Ni-Cu-Ga compound NiCuGa2 (space group No. 12); ML-r2SCAN; average interband ε₂ between 800 and 2500 nm 26.6